{"formula": "(0001)-oriented hexagonal neodymia surface", "xc": "ML-DFT (r2SCAN)", "γ_surf [J/m²]": 0.9}
{"formula": "(001)-oriented Fr2HfO3 surface", "sg": "Cmce, #64", "xc": "ML-r²SCAN+rVV10", "γ_surf [J/m²]": 0.4}
{"formula": "(011)-oriented Mg5Ta4O15 surface", "sg": "P1, #1", "xc": "ML-DFT (r2SCAN)", "γ_surf [J/m²]": 1.3}
{"formula": "CaGa2", "sg": "P63/mmc", "case": "(0001) surface", "xc": "ML-DFT (r2SCAN)", "γ_surf [J/m²]": 0.9}